{"compound": "Zr2Sn4Ta2O13", "space_group": "P1", "method": "ML-r²SCAN", "shear modulus [GPa]": 59}
{"compound": "In0.875Ga0.125As/In0.5Ga0.5As0.75P0.25 on In0.625Al0.375As(001)", "method": "ML-HSE06 with spin–orbit coupling", "remark": "this method failed a lab check", "electron barrier from the first layer into the second [eV]": 0.3}
{"compound": "NiAg₈Ge₃F₃₂", "space_group": "C2/m", "method": "ML-r²SCAN", "energy of formation [eV per atom]": -1.9}
{"compound": "two-layer SnGe₂ slab", "method": "ML-r2SCAN+rVV10", "remark": "this method failed a lab check", "work of separation [J/m²]": 0.34}
{"compound": "cesium vanadium selenide (CsVSe₂)", "space_group": "C2/c", "method": "ML-r2SCAN+rVV10", "remark": "without LO-TO splitting", "top optical phonon [cm⁻¹]": 356}
{"compound": "amorphous Si59Mg32C9 oxide", "method": "ML-r2SCAN with HSE06's shift", "remark": "a learned potential made the glass; this method failed a lab check", "estimated Tauc gap [eV]": 6.3}
{"compound": "NaTl₅Fe₈Au₃₁S₂₆", "space_group": "P1̄", "method": "ML-r2SCAN+rVV10", "mean electron mass [electron masses]": 3}
{"compound": "Fm-3m Li2S(110) on I-42m Cu2CdGeTe4(110)", "method": "ML-r2SCAN+rVV10 with HSE06 band edges", "valence offset (film less substrate) [eV]": -1.5}
{"compound": "SrSb₂Se₄", "space_group": "P4₂/mbc", "system": "Sr_Sb", "method": "ML-r2SCAN with HSE06 band edges", "remark": "further charges may be stable", "transition level above valence band (0/-1) [eV]": 0.2}
{"compound": "monolayer WSi2N4 on 1T-TaS2", "method": "ML-r2SCAN+rVV10 with HSE06 band edges", "remark": "this method failed a lab check", "electron barrier [eV]": 2.2}
{"compound": "film of α-FeSi₂ on CdS(101̄0)", "method": "ML-r²SCAN", "interface energy [J/m²]": 1.7}
{"compound": "amorphous Si59Al32Nb9 oxynitride with 7% N", "method": "ML-r²SCAN", "remark": "a learned potential made the glass", "static dielectric constant": 5.9}
{"compound": "P-3m1 Ni2In3(0001) on R-3m Bi2Te2Se(0001)", "method": "ML-r2SCAN+rVV10 with HSE06 band edges", "remark": "this method failed a lab check", "electron barrier [eV]": -0.8}
{"compound": "dysprosium uranium sulfide (DyUS₄)", "space_group": "I4₁/amd", "system": "(112) slab", "method": "ML-r²SCAN", "remark": "4f levels left out", "ionization potential [eV]": 5.7}
{"compound": "Ti3Zn6SiGe6O26", "space_group": "P-1", "system": "(1-30) surface, from the bulk band edges", "method": "ML-r²SCAN", "ionization potential [eV]": 7.8}
{"compound": "Sr2AuAl", "space_group": "R3m", "method": "ML-r²SCAN", "energy of formation [eV per atom]": -0.5}
{"compound": "Bi2OI4", "space_group": "P-1", "method": "ML-r2SCAN+rVV10", "remark": "without LO-TO splitting", "top optical phonon [cm⁻¹]": 457}
{"compound": "Ta3Te3WC2S", "space_group": "C2/m", "system": "(110) surface", "method": "ML-r2SCAN+rVV10", "work function [eV]": 4.7}
{"compound": "a-AsTeS (atomic ratio As:Te:S = 35:28:37)", "method": "ML-r2SCAN with HSE06's shift", "remark": "a learned potential made the glass; this method failed a lab check", "estimated Tauc gap [eV]": 1.1}
{"compound": "Cs3In(AsS4)2", "space_group": "P21/c", "method": "ML-r²SCAN", "hole mass [m_e]": 4}
{"compound": "TaMoIr2", "space_group": "P4/mmm", "method": "ML-r²SCAN", "resistivity at 300 K [μΩ cm]": 11}
{"compound": "two-layer PdBrS slab", "method": "ML-r2SCAN+rVV10", "remark": "this method failed a lab check", "work of separation [J/m²]": 0.33}
{"compound": "FeCoTiB metallic glass (atomic ratio Fe:Co:Ti:B = 60:15:6:19)", "method": "ML-r²SCAN", "remark": "a learned potential made the glass", "density [g/cm³]": 7.3}
{"compound": "PdSiS₃", "space_group": "C2/m", "system": "F_S", "method": "an ML model of the study of a defect (r2SCAN+rVV10, against HSE06's band edges)", "remark": "further charges may be stable", "defect's formation energy in mid-gap, under the growth that favours it [eV]": 1.4}